Machine-learning estimates for real and hypothetical materials:

Calculations on Hf<sub>2</sub>Zr<sub>6</sub>Fe in No. 189 with ML-r2SCAN meta-GGA yield an unscreened plasma frequency of 3.1 eV.
Calculations on Sc<sub>2</sub>BiSe in No. 141 with ML-r2SCAN meta-GGA yield a bulk modulus of 72 GPa.